# Predictions of a model fitted to DFT for known or invented materials (not calculations)

Ag3IrLa4 (space group #123) by ML-DFT (r2SCAN) → solar absorptivity of the opaque material 42.8 %